BaGa2GeS6 (space group C2)
functional: ML-r²SCAN
r2SCAN-calculated ε_inf: 5.0

C19H17NO3 (space group P-1)
functional: ML-r²SCAN
optical permittivity ε_opt: 3.0

potassium zinc calcium fluoride KZnCa3F9 (space group P-1)
functional: ML-r²SCAN
optical permittivity ε_opt: 2.1

NdInO3 (space group Pnma)
functional: ML-r²SCAN
r2SCAN-calculated ε_inf: 4.4

melilite-type Sr2MnGe2O7
functional: ML-r2SCAN+U and HSE06
optical permittivity ε_opt: 2.9

LaZr3N5 (space group P21/m)
functional: ML-HSE06
optical permittivity ε_opt: 8

Cu2CdGaAlSe5 (space group P1)
functional: ML-r²SCAN
r2SCAN-calculated ε_inf: 7.9

CaHf(PO4)2 (space group P-3m1)
functional: ML-r2SCAN0
optical permittivity ε_opt: 2.7

CsClO4 (cesium perchlorate) (space group I-4)
functional: ML-r²SCAN
optical permittivity ε_opt: 2.2

BaCaZn2O2Te2 (space group P3m1)
functional: ML-HSE06
optical permittivity ε_opt: 5.3

strontium hafnium titanium oxide Sr6Hf5TiO18 (space group R32)
functional: ML-r²SCAN
optical permittivity ε_opt: 4.3

K18RbH3RhF21 (space group C2/m)
functional: ML-r²SCAN
optical permittivity ε_opt: 2.0

LiBaPO4 (lithium barium phosphate) (space group P31c)
functional: ML-r²SCAN
r2SCAN-calculated ε_inf: 2.7

Hf3Pt4Se7S7 (space group P-1)
functional: ML-r²SCAN
r2SCAN-calculated ε_inf: 11

Li4CoF7 (space group R3)
functional: ML-r2SCAN+U and HSE06
optical permittivity ε_opt: 2.1

BaBe2(BO3)2 (space group P1)
functional: ML-r²SCAN
optical permittivity ε_opt: 2.8

CdIn2GeN4 (space group I-42m)
functional: ML-r²SCAN
r2SCAN-calculated ε_inf: 7.6

Cs3Mn2Tl7Ga6Te13 (space group C2/m)
functional: ML-r²SCAN
r2SCAN-calculated ε_inf: 9

AgAlS2 (silver aluminium sulfide) (space group R3m)
functional: ML-HSE06, on the structure from r2SCAN+rVV10
high-frequency dielectric constant (HSE06): 6.3

Na2TiSnW2O8(PO4)2 (space group P3)
functional: ML-r²SCAN
r2SCAN-calculated ε_inf: 3.4

SiTeS (space group I2_12_12_1)
functional: ML-r2SCANh
optical permittivity ε_opt: 5.9

TaO(PO4) (tantalum oxyphosphate) (space group Imm2)
functional: ML-HSE06
optical permittivity ε_opt: 3.3

Na3La2SbSe3O3 (space group Cc)
functional: ML-r²SCAN
optical permittivity ε_opt: 5.4

cesium copper tin sulfide Cs2Cu2SnS4 (space group Fddd)
functional: ML-HSE06
optical permittivity ε_opt: 4.5